Estimated by a model fitted to DFT

With ML-estimated hybrid DFT (HSE06), we obtain for the Fe-Te pair (FeHf–TeO) in ferroelectric orthorhombic HfO2 (remark: shallow levels aren't counted) a (2+/1+) defect level above the top of the valence band of 1.55 eV.
With surrogate DFT (r2SCAN), we obtain for diffusion of the N_O-Va_O complex in rutile GeO2 (singly negative) a migration barrier of 4.24 eV.
Calculations on the Si-Si pair (SiGa–SiGa) in monoclinic Ga2O3 with ML-hybrid DFT (HSE06) yield a pair binding energy for Si_Ga^• + Si_Ga^• ⇌ (Si_Ga-Si_Ga)^•• (> 0 is attractive) of -0.3 eV.
Calculations on the Na-F pair (Na_Y–F_i) in cubic Y2O3 in Ia-3 with ML-predicted hybrid DFT (HSE06) yield a pair binding energy for neutral pair from neutral constituents (> 0 is attractive) of 1.25 eV.
With ML-estimated hybrid DFT (HSE06), we obtain for Ba on Zr's site next to Ca on Zr's site in monoclinic ZrO2 in P21/c a pair binding energy for neutral pair from neutral constituents (> 0 is attractive) of 1.46 eV.
Calculations on the Hf-Na pair (Hf_Al–Na_i) in α-Al2O3 with estimated hybrid DFT (HSE06) yield a pair binding energy for Fermi level at the conduction band minimum (> 0 is attractive) of 1.65 eV.
With ML-hybrid DFT (HSE06), we obtain for Se on Si's site next to interstitial vanadium (V, which isn't a vacancy) in 4H-SiC in P63mc a pair binding energy for Se_Si^•• + vanadium_i^•• ⇌ (Se_Si-vanadium_i)^•••• (> 0 is attractive) of -1.56 eV.
Calculations on the N-Se pair (NO–SeO) in MgO in Fm-3m with ML-predicted hybrid DFT (HSE06) (remark: shallow levels aren't counted) yield a (2+/1+) defect level below the bottom of the conduction band of 5.28 eV.
With ML-estimated hybrid DFT (HSE06), we obtain for P hopping between interstitial positions in zinc-blende AlAs (net charge 0) a migration barrier of 1.01 eV.
Calculations on He migration by the interstitial mechanism in Ir in Fm-3m (fcc) with surrogate DFT (r2SCAN) yield a migration barrier of 0.95 eV.
Calculations on F on O's site next to interstitial Cu in alpha-quartz SiO2 in P3221 with ML-hybrid DFT (HSE06) (remark: shallow levels aren't counted) yield a (2+/0) defect level above the top of the valence band of 3.35 eV.
With estimated hybrid DFT (HSE06), we obtain for the C-Mo pair (CAs–MoB) in cubic BAs in F-43m (remark: shallow levels aren't counted) a (2+/1+) defect level above the top of the valence band of 0.57 eV.
Calculations on the W-K pair (W_Al–K_i) in wurtzite AlN with estimated hybrid DFT (HSE06) (remark: shallow levels aren't counted) yield a (3+/2+) defect level above the top of the valence band of 1.9 eV.
Calculations on the Mn-Y pair (MnGa–YGa) in wurtzite GaN with ML-hybrid DFT (HSE06) yield a pair binding energy for Mn_Ga^× + Y_Ga^× ⇌ (Mn_Ga-Y_Ga)^× (> 0 is attractive) of 0.24 eV.
Calculations on the K-La pair (KHf–LaZr) in HfZrO4 in Pc (ordered arrangement of the alloy atoms) with ML-predicted hybrid DFT (HSE06) yield a pair binding energy for K_Hf′′′ + La_Zr′ ⇌ (K_Hf-La_Zr)′′′′ (> 0 is attractive) of -0.2 eV.
With ML-DFT (r2SCAN), we obtain for diffusion of the Cl_O-Va_O complex in zircon-type ZrSiO4 (singly positive) a migration barrier of 4.1 eV.
Calculations on the La-Co pair (La_O–Co_i) in rhombohedral LaAlO3 with ML-predicted hybrid DFT (HSE06) yield a pair binding energy for La_O^× + Co_i^• ⇌ (La_O-Co_i)^• (> 0 is attractive) of 0.89 eV.
Calculations on the Nb-P pair (NbHf–PHf) in HfSiO4 in I41/amd with ML-predicted hybrid DFT (HSE06) yield a pair binding energy for Fermi level in the middle of the gap (> 0 is attractive) of 0.05 eV.
Calculations on the In-H pair (In_Ga–H_i) in zinc-blende GaP in F-43m with surrogate hybrid DFT (HSE06) (remark: shallow levels aren't counted) yield a (1+/1−) defect level above the top of the valence band of 1.29 eV.
With surrogate hybrid DFT (HSE06), we obtain for Mo on Si's site next to Pd on Si's site in diamond cubic Si in Fd-3m a pair binding energy for Mo_Si^× + Pd_Si′ ⇌ (Mo_Si-Pd_Si)′ (> 0 is attractive) of 1.12 eV.
With estimated hybrid DFT (HSE06), we obtain for Ba on Ga's site next to Si on Ga's site in InGaZnO4 in P2/m (an ordered alloy) a pair binding energy for Ba_Ga′ + Si_Ga^• ⇌ (Ba_Ga-Si_Ga)^× (> 0 is attractive) of 0.67 eV.
Calculations on the B-F pair (B_C–F_i) in diamond (C) with estimated hybrid DFT (HSE06) yield a pair binding energy for B_C′ + F_i′ + h⁺ ⇌ (B_C-F_i)′ (> 0 is attractive) of 0.28 eV.
With surrogate DFT (r2SCAN), we obtain for Ti hopping between interstitial positions in zinc-blende CdTe (singly positive) a migration barrier of 1.02 eV.
Calculations on the vacancy-Co pair (Va_O–Co_i) in wurtzite ZnO with estimated hybrid DFT (HSE06) (remark: shallow levels aren't counted) yield a (2+/1+) defect level above the top of the valence band of 1.3 eV.
Calculations on the B-O pair (BCa–OF) in CaF2 in Fm-3m with ML-predicted hybrid DFT (HSE06) yield a pair binding energy for neutral pair from neutral constituents (> 0 is attractive) of 5.25 eV.
Calculations on the S-vacancy pair (SO–VIn) in bixbyite In2O3 with surrogate hybrid DFT (HSE06) yield a pair binding energy for neutral pair from neutral constituents (> 0 is attractive) of 3.33 eV.
With ML-estimated hybrid DFT (HSE06), we obtain for the Sn-Y pair (SnB–YB) in zinc-blende BN a pair binding energy for Sn_B^• + Y_B^× ⇌ (Sn_B-Y_B)^• (> 0 is attractive) of -0.06 eV.
Calculations on the B-Se pair (BSi–SeSi) in zinc-blende SiGe in F-43m (ordered arrangement of the alloy atoms) with surrogate hybrid DFT (HSE06) (remark: shallow levels aren't counted) yield a (1+/0) defect level above the top of the valence band of 0.7 eV.
With surrogate hybrid DFT (HSE06), we obtain for the W-Co pair (W_La–Co_i) in hexagonal La2O3 (remark: shallow levels aren't counted) a (3−/4−) defect level above the top of the valence band of 5.05 eV.
With ML-predicted hybrid DFT (HSE06), we obtain for the Hf-Se pair (HfSi–SeN) in beta-Si3N4 in P63/m a pair binding energy for Fermi level at the conduction band minimum (> 0 is attractive) of 0.16 eV.
With ML-estimated hybrid DFT (HSE06), we obtain for the S-vacancy pair (SO–VSn) in tetragonal rutile SnO2 a pair binding energy for S_O^••• + Va_Sn^× ⇌ (S_O-Va_Sn)^••• (> 0 is attractive) of 7.29 eV.
Calculations on Cr migration by the interstitial mechanism in YF3 in Pnma (orthorhombic, charge +3) with ML-estimated DFT (r2SCAN) yield a migration barrier of 1.86 eV.